Machine-learning estimates for materials that may not exist

formula & method & remark & material density [g/cm³] \\
\hline
amorphous Zr$_{11}$Sn$_{89}$ & ML-r2SCAN+rVV10 & a learned potential made the glass & 6.4 \\
amorphous Ge$_{14}$Se$_{35}$S$_{51}$ & ML-r2SCAN+rVV10 & a learned potential made the glass & 3.1 \\
amorphous 63.9Y$_2$O$_3$–19.7ZrO$_2$–16.4BaO (mol%) & ML-r2SCAN+rVV10 & a learned potential made the glass & 5.1 \\
amorphous W11As22Te67 & ML-r2SCAN+rVV10 & a learned potential made the glass & 5.7 \\
amorphous Y92Si8 oxynitride with 5% N & ML-r2SCAN+rVV10 & a learned potential made the glass & 5.0 \\
amorphous Hf68La23Y9 oxynitride with 50% N & ML-r2SCAN+rVV10 & a learned potential made the glass & 8.5 \\
amorphous Sb$_{29}$Si$_{19}$Ta$_{52}$ & ML-r2SCAN+rVV10 & a learned potential made the glass & 11.4 \\
amorphous Cu$_{61}$P$_{24}$Au$_{15}$ & ML-r2SCAN & a learned potential made the glass & 9.1 \\
amorphous Ge$_{19}$S$_{25}$Se$_{39}$Te$_{17}$ & ML-r2SCAN+rVV10 & a learned potential made the glass & 4.0 \\
amorphous 86GeO$_2$–14ZrO$_2$ (mol%) & ML-r2SCAN+rVV10 & a learned potential made the glass & 3.9 \\
amorphous B44Al23Si20W13 oxide & ML-r2SCAN+rVV10 & a learned potential made the glass & 2.9 \\
amorphous Ag$_{34}$Ge$_{11}$Te$_{55}$ & ML-r2SCAN+rVV10 & a learned potential made the glass & 6.8 \\
amorphous Al71B24Rb5 oxide & ML-r2SCAN+rVV10 & a learned potential made the glass & 2.9 \\
amorphous As27Ti8Te61Se4 & ML-r2SCAN+rVV10 & a learned potential made the glass & 5.3 \\
amorphous W73P21Pt6 & ML-r2SCAN & a learned potential made the glass & 16.2 \\
amorphous 74.2SiO$_2$–13.2Ta$_2$O$_5$–12.6K$_2$O (mol%) & ML-r2SCAN+rVV10 & a learned potential made the glass & 3.4 \\
amorphous 78.8SiO$_2$–21.2P$_2$O$_5$ (mol%) & ML-r2SCAN+rVV10 & a learned potential made the glass & 2.3 \\
amorphous 78.6TiO$_2$–15.3ZrO$_2$–2Nb$_2$O$_5$–4.1SrO (mol%) & ML-r2SCAN+rVV10 & a learned potential made the glass & 4.3 \\
amorphous Zn85Ge11In4 oxide & ML-r2SCAN+rVV10 & a learned potential made the glass & 5.5 \\
amorphous Ni40Ga50Ti10 & ML-r2SCAN & a learned potential made the glass & 7.6 \\
amorphous La54Mg46 oxide & ML-r2SCAN+rVV10 & a learned potential made the glass & 5.2 \\
amorphous Ge$_{21}$As$_{44}$Se$_{35}$ & ML-r2SCAN+rVV10 & a learned potential made the glass & 4.6 \\
amorphous 85.1SiO$_2$–7.7Al$_2$O$_3$–2.8P$_2$O$_5$–4.4MgO (mol%) & ML-r2SCAN+rVV10 & a learned potential made the glass & 2.3 \\
amorphous 54.4ZnO–34.4GeO$_2$–11.1In$_2$O$_3$ (mol%) & ML-r2SCAN+rVV10 & a learned potential made the glass & 5.5 \\
amorphous Si$_{0.7}$Y$_{0.27}$Ti$_{0.03}$O$_{0.746}$N$_{0.746}$ & ML-r2SCAN+rVV10 & a learned potential made the glass & 3.6 \\
amorphous Si56B34Ti10 oxide & ML-r2SCAN+rVV10 & a learned potential made the glass & 2.2 \\
amorphous 50Y$_2$O$_3$–46La$_2$O$_3$–4Lu$_2$O$_3$ (mol%) & ML-r2SCAN+rVV10 & a learned potential made the glass & 5.8 \\
amorphous 55.1ZrO$_2$–28.2P$_2$O$_5$–16.7MgO (mol%) & ML-r2SCAN+rVV10 & a learned potential made the glass & 3.8 \\
amorphous 60.1SiO$_2$–23.8B$_2$O$_3$–16.1Al$_2$O$_3$ (mol%) & ML-r2SCAN+rVV10 & a learned potential made the glass & 2.2 \\
amorphous Ba$_{30}$S$_{70}$ & ML-r2SCAN+rVV10 & a learned potential made the glass & 4.1 \\
amorphous 64.8B$_2$O$_3$–20.4Y$_2$O$_3$–14.8ZrO$_2$ (mol%) & ML-r2SCAN+rVV10 & a learned potential made the glass & 3.3 \\
amorphous 41.9ZnO–38.3SnO$_2$–16.2Ga$_2$O$_3$–3.6Al$_2$O$_3$ (mol%) & ML-r2SCAN+rVV10 & a learned potential made the glass & 5.8 \\